Machine-learning estimates, not calculations

Calculations on the Cl-N pair (Cl<sub>C</sub>–N<sub>i</sub>) in cubic C [Fd-3m] with ML-predicted DFT-HSE06 (remark: shallow levels aren't counted) yield a (−/0) level relative to the valence band maximum of 4.58 eV. With ML-DFT-HSE06, we obtain for the P-Ta pair (PHf–TaHf) in monoclinic ordered Hf<sub>0.5</sub>Zr<sub>0.5</sub>O<sub>2</sub> [Pc] (compositionally ordered alloy) (remark: shallow levels aren't counted) a (−/0) level relative to the valence band maximum of 4.77 eV. Calculations on the Sc-Ta pair (ScW–TaW) in 2H-WSe<sub>2</sub> with estimated DFT-HSE06 (remark: shallow levels aren't counted) yield a (2−/−) level relative to the valence band maximum of 0.79 eV. Calculations on the Al-C pair (Al<sub>Si</sub>–C<sub>i</sub>) in quartz (SiO<sub>2</sub>) [P3<sub>2</sub>21] with surrogate DFT-HSE06 (remark: shallow levels aren't counted) yield a (−/0) level relative to the valence band maximum of 4.7 eV. With ML-predicted DFT-HSE06, we obtain for the vacancy-Li pair (V<sub>Si</sub>–Li<sub>i</sub>) in 4H-SiC (remark: shallow levels aren't counted) a (−/0) level relative to the valence band maximum of 1.5 eV. With ML-DFT-HSE06, we obtain for the C-Ga pair (CIn–GaP) in InP (remark: shallow levels aren't counted) a (2+/3+) level relative to the valence band maximum of 0.15 eV. Calculations on the K-vacancy pair (KBe–VO) in wurtzite BeO [P6<sub>3</sub>mc] with ML-predicted DFT-HSE06 (remark: shallow levels aren't counted) yield a (+/2+) level relative to the valence band maximum of 0.43 eV. With ML-DFT-HSE06, we obtain for the vacancy-C pair (V<sub>Al</sub>–C<sub>i</sub>) in AlN (remark: shallow levels aren't counted) a (0/+) level relative to the valence band maximum of 2.37 eV. With ML-DFT-HSE06, we obtain for Si on Sn's site next to W on Sn's site in α-SnO [P4/nmm] (remark: shallow levels aren't counted) a (0/+) level relative to the valence band maximum of 0.59 eV. Calculations on the Re-Sn pair (ReB–SnB) in h-BN [P6<sub>3</sub>/mmc] with estimated DFT-HSE06 (remark: shallow levels aren't counted) yield a (−/0) level relative to the valence band maximum of 3.97 eV. Calculations on Zr on Ce's site next to interstitial N in ceria (CeO2) [Fm-3m] with ML-predicted DFT-HSE06 (remark: shallow levels aren't counted) yield a (0/+) level relative to the valence band maximum of 2.23 eV. Calculations on the Ti-Ti pair (TiW–TiW) in 2H-WS<sub>2</sub> with ML-estimated DFT-HSE06 (remark: shallow levels aren't counted) yield a (3−/2−) level relative to the valence band maximum of 1.37 eV. With ML-estimated DFT-HSE06, we obtain for the Be-Na pair (BeCa–NaCa) in cubic CaF<sub>2</sub> [Fm-3m] (remark: shallow levels aren't counted) a (3−/2−) level relative to the valence band maximum of 9.16 eV. With estimated DFT-HSE06, we obtain for the Ag-Ga pair (AgGe–GaGe) in tetragonal GeO<sub>2</sub> (remark: shallow levels aren't counted) a (−/0) level relative to the valence band maximum of 0.82 eV. With estimated DFT-HSE06, we obtain for the S-Cr pair (S<sub>O</sub>–Cr<sub>i</sub>) in ferroelectric orthorhombic HfO<sub>2</sub> (remark: shallow levels aren't counted) a (3−/2−) level relative to the valence band maximum of 5.85 eV. With estimated DFT-HSE06, we obtain for Be on Si's site next to Y on Si's site in beta-Si3N4 [P63/m] (remark: shallow levels aren't counted) a (2−/−) level relative to the valence band maximum of 1.79 eV. Calculations on the As-Y pair (AsN–YGa) in GaN with ML-DFT-HSE06 (remark: shallow levels aren't counted) yield a (2+/4+) level relative to the valence band maximum of 0.02 eV. With ML-estimated DFT-HSE06, we obtain for the vacancy-Cu pair (V<sub>O</sub>–Cu<sub>i</sub>) in sapphire (Al<sub>2</sub>O<sub>3</sub>) (remark: shallow levels aren't counted) a (3+/4+) level relative to the valence band maximum of 1.54 eV. Calculations on the Be-Co pair (Be<sub>i</sub>–Co<sub>i</sub>) in CdTe with surrogate DFT-HSE06 (remark: shallow levels aren't counted) yield a (+/3+) level relative to the valence band maximum of 1.03 eV. With ML-estimated DFT-HSE06, we obtain for B on Ge's site next to Sr on Ge's site in zinc-blende SiGe [F-43m] (an ordered alloy) (remark: shallow levels aren't counted) a (−/0) level relative to the valence band maximum of 0.36 eV. With ML-DFT-HSE06, we obtain for Li on Ti's site next to Zr on Ti's site in anatase TiO2 [I41/amd] (remark: shallow levels aren't counted) a (3−/−) level relative to the valence band maximum of 1.51 eV. Calculations on the Si-Zn pair (SiO–ZnAl) in rhombohedral LaAlO<sub>3</sub> [R-3c] with ML-predicted DFT-HSE06 (remark: shallow levels aren't counted) yield a (3+/5+) level relative to the valence band maximum of 2.14 eV. With ML-predicted DFT-HSE06, we obtain for the Ge-S pair (GeZr–SO) in monoclinic ZrO<sub>2</sub> [P2<sub>1</sub>/c] (remark: shallow levels aren't counted) a (4+/6+) level relative to the valence band maximum of 0.73 eV. Calculations on the B-Si pair (BY–SiY) in cubic Y<sub>2</sub>O<sub>3</sub> [Ia-3] with surrogate DFT-HSE06 (remark: shallow levels aren't counted) yield a (−/+) level relative to the valence band maximum of 4.53 eV. With ML-predicted DFT-HSE06, we obtain for the Ag-vacancy pair (AgZn–VZn) in ZnO (remark: shallow levels aren't counted) a (3−/2−) level relative to the valence band maximum of 2.46 eV. Calculations on the Te-O pair (Te<sub>O</sub>–O<sub>i</sub>) in hexagonal La<sub>2</sub>O<sub>3</sub> with surrogate DFT-HSE06 (remark: shallow levels aren't counted) yield a (2−/0) level relative to the valence band maximum of 2.58 eV. Calculations on Sb on Sn's site next to interstitial Cr in rutile SnO2 [P42/mnm] with estimated DFT-HSE06 (remark: shallow levels aren't counted) yield a (3+/4+) level relative to the valence band maximum of 1.09 eV. With ML-predicted DFT-HSE06, we obtain for substitutional vanadium complexed with a monovacancy in Ge (remark: shallow levels aren't counted) a (−/0) level relative to the valence band maximum of 0.09 eV. With estimated DFT-HSE06, we obtain for W on Si's site next to interstitial Hf in HfSiO4 [I41/amd] (remark: shallow levels aren't counted) a (0/+) level relative to the valence band maximum of 5.23 eV. Calculations on the P-K pair (P<sub>Ga</sub>–K<sub>i</sub>) in GaSb with surrogate DFT-HSE06 (remark: shallow levels aren't counted) yield a (+/3+) level relative to the valence band maximum of 0.05 eV. Calculations on As on Si's site next to interstitial Mn in diamond cubic Si [Fd-3m] with estimated DFT-HSE06 (remark: shallow levels aren't counted) yield a (0/+) level relative to the valence band maximum of 0.86 eV. Calculations on S on O's site next to interstitial vanadium (V, which isn't a vacancy) in bixbyite In2O3 [Ia-3] with ML-predicted DFT-HSE06 (remark: shallow levels aren't counted) yield a (+/2+) level relative to the valence band maximum of 2.21 eV.